These calculated values have been blurred a little, so none is exact

At the approximate HSE06 hybrid DFT level, the F_O–C_O center in α-Al2O3 shows a binding energy (positive if they attract) (C_O(-1) + F_O(+1) → C_O–F_O(0)) of 0.97 eV.